Values estimated by a neural network (not calculations):

TbGeTe$_3$(100) surface in P2$_1$/c, no. 14; ML-r2SCAN+D4; surface energy: 0.3 J/m²